Formula	Space group	Method	m*_DOS,h [m_0]
francium ytterbium chloride (Fr2YbCl4)	I4/mmm, no. 139	ML-r2SCAN+rVV10	36.4
cesium gadolinium zinc selenide (CsGdZnSe3)	P-1, no. 2	ML-r2SCAN+rVV10	1.73
C10H12N6O	C2/c, no. 15	ML-r2SCAN	7.4
gold vanadium fluoride (AuVF6)	P2_12_12_1, no. 19	ML-r2SCAN+U	7.8
Fr8H3Br4Cl	R-3m, no. 166	ML-r2SCAN+rVV10	12.6
barium strontium aluminum fluoride (BaSrAlF6)	P312, no. 149	ML-r2SCAN+U	10.7
Cs8I3F5	R-3m, no. 166	ML-r2SCAN+rVV10	7.3
cesium silver tin sulfide (Cs3Ag3Sn2S6)	P1, no. 1	ML-r2SCAN+rVV10	3.40